ML-HSE predicts that Ra2Pt3O8 in C2/m has a high-frequency relative permittivity of 4.8. ML-r²SCAN with HSE06 band edges gives HfOs on Si(001), with segregated Sb (remark: this method failed a lab check) a Schottky barrier Φn of 0.2 eV.